Estimates from a network trained on simulations for real and hypothetical materials.

When amorphous Si68Ba19Hf13 oxynitride with 60% N is calculated with ML-r2SCAN+rVV10 (remark: a learned potential made the glass), the dens. is 4.39 g/cm3.

We ran ML-r2SCAN+rVV10 on a-Ge–Te–Se (5 at.% Ge, 86 at.% Te and 9 at.% Se) (remark: a learned potential made the glass) and found that its dens. is 5.58 g/cm3.

We ran ML-r2SCAN meta-GGA on Co–Pb–W–B metallic glass (71 at.% Co, 9 at.% Pb, 6 at.% W and 14 at.% B) (remark: a learned potential made the glass) and found that its dens. is 9.93 g/cm3.

When a-As–Sb–Te (9 at.% As, 77 at.% Sb and 14 at.% Te) is calculated with ML-r2SCAN+rVV10 (remark: a learned potential made the glass), the dens. is 6.08 g/cm3.

We ran ML-r2SCAN+rVV10 on amorphous Hf77Al23 oxide (remark: a learned potential made the glass) and found that its dens. is 8.42 g/cm3.

When a-InSiOx (In:Si = 53:47) is calculated with ML-r2SCAN+rVV10 (remark: a learned potential made the glass), the dens. is 4.69 g/cm3.

We ran ML-r2SCAN+rVV10 on a-TiLaInOx (Ti:La:In = 55:27:18) (remark: a learned potential made the glass) and found that its dens. is 5.20 g/cm3.

We ran ML-r2SCAN+rVV10 on a-Al–Ge–Te–Se (8 at.% Al, 25 at.% Ge, 26 at.% Te and 41 at.% Se) (remark: a learned potential made the glass) and found that its dens. is 4.67 g/cm3.